Estimates, from a fitted model

Table. ML-estimated band gap [eV].
Li0.1Zn0.8Ge1.2Ga0.9N3 | 3.18
Zn2AlHS4 | 4.00
Na2NiS2O8 | 4.39
NiP2O6 (space group C2/m) | 4.98
Mg0.6Mn0.4GeN2 | 2.93
SrDyAgS3 | 2.62
Mn3Ge2O8 | 2.09
Mn0.1Zn0.9Sb (space group Pbca, no. 61) | 0.52